Estimated by a model fitted to DFT

ML-predicted HSE06 run on 3C-SiC, single S atom replacing C directly beside an interstitial H atom finished: pair binding energy for a Fermi level at the valence band's top = -0.88 eV